CsBiMnCl$_{6}$ in P312, No. 149 by ML-r2SCAN+rVV10 shifted to the HSE06 gap -> theoretical maximum power conversion efficiency of a 0.5 μm thick solar cell from direct absorption 0.0 %
Mg$_{3}$SrPa$_{2}$O$_{9}$ in C2, No. 5 by ML-r2SCAN shifted to the HSE06 gap -> theoretical maximum power conversion efficiency of a 0.5 μm thick solar cell from direct absorption 0.0 %
C$_{11}$H$_{8}$IY$_{3}$O in P$\bar{1}$, No. 2 by ML-r2SCAN+rVV10 shifted to the HSE06 gap -> theoretical maximum power conversion efficiency of a 0.5 μm thick solar cell from direct absorption 3.4 %
RbZnBiF6 in Imma by ML-r2SCAN shifted to the HSE06 gap -> theoretical maximum power conversion efficiency of a 0.5 μm thick solar cell from direct absorption 0.0 %
Ca7CdSi3O14 in P213 by ML-r2SCAN shifted to the HSE06 gap -> theoretical maximum power conversion efficiency of a 0.5 μm thick solar cell from direct absorption 0.0 %
Sc$_{3}$B$_{4}$MoO$_{12}$ in R$\bar{3}$, No. 148 by ML-r2SCAN+U shifted to the HSE06 gap -> theoretical maximum power conversion efficiency of a 0.5 μm thick solar cell from direct absorption 0.3 %
LiScIrSb in F-43m by ML-r2SCAN shifted to the HSE06 gap -> theoretical maximum power conversion efficiency of a 0.5 μm thick solar cell from direct absorption 25.1 %
Ca$_{3}$CSeO$_{6}$ in P2$_{1}$, No. 4 by ML-r2SCAN+rVV10 shifted to the HSE06 gap -> theoretical maximum power conversion efficiency of a 0.5 μm thick solar cell from direct absorption 0.0 %
SbH$_{3}$TeO$_{4}$F$_{6}$ in P$\bar{1}$, No. 2 by ML-r2SCAN+rVV10 shifted to the HSE06 gap -> theoretical maximum power conversion efficiency of a 0.5 μm thick solar cell from direct absorption 0.0 %
C$_{6}$H$_{6}$NNaO$_{3}$S in P2$_{1}$/c, No. 14 by ML-r2SCAN+rVV10 shifted to the HSE06 gap -> theoretical maximum power conversion efficiency of a 0.5 μm thick solar cell from direct absorption 0.0 %
Li$_{3}$AuF$_{6}$ in P2$_{1}$/c, No. 14 by ML-r2SCAN shifted to the HSE06 gap -> theoretical maximum power conversion efficiency of a 0.5 μm thick solar cell from direct absorption 0.1 %
RbZnGaF$_{6}$ in Imma, No. 74 by ML-r2SCAN shifted to the HSE06 gap -> theoretical maximum power conversion efficiency of a 0.5 μm thick solar cell from direct absorption 0.0 %
CsS$_{3}$ in P$\bar{1}$, No. 2 by ML-r2SCAN+rVV10 shifted to the HSE06 gap -> theoretical maximum power conversion efficiency of a 0.5 μm thick solar cell from direct absorption 11.2 %
CdNi2F6 in P-31m by ML-r2SCAN+U shifted to the HSE06 gap -> theoretical maximum power conversion efficiency of a 0.5 μm thick solar cell from direct absorption 0.0 %
RbNdP$_{4}$O$_{12}$ in P$\bar{1}$, No. 2 by ML-r2SCAN shifted to the HSE06 gap -> theoretical maximum power conversion efficiency of a 0.5 μm thick solar cell from direct absorption 0.0 %
CaLu$_{5}$O$_{7}$F$_{3}$ in Cmc2$_{1}$, No. 36 by ML-r2SCAN shifted to the HSE06 gap -> theoretical maximum power conversion efficiency of a 0.5 μm thick solar cell from direct absorption 0.0 %